| crystal | space group | system | method | migration barrier [eV] |
|---|---|---|---|---|
| cubic SrTiO$_{3}$ (strontium titanium trioxide) | Pm$\bar{3}$m | migration of the oxygen vacancy, ion charge: -2, path: the easiest | ML-r²SCAN on a learned potential's paths | 0.55 |
| tetragonal Cu$_{2}$CdSnSe$_{4}$ (copper cadmium tin selenide) | I$\bar{4}$2m | migration of the copper vacancy, ion charge: 1, path: the easiest | ML-r²SCAN on a learned potential's paths | 1.06 |
| rhombohedral Pd$_{3}$Sn$_{2}$S$_{2}$ (palladium tin sulfide) | R$\bar{3}$m | S$_{\mathrm{i}}$ diffusion, path: the easiest | ML-r²SCAN on a learned potential's paths | 0.49 |
| tetragonal CdIn$_{2}$Te$_{4}$ (cadmium indium telluride) | I$\bar{4}$ | migration of the cadmium vacancy, ion charge: 2, path: the easiest | ML-HSE06 on a learned potential's paths | 1.22 |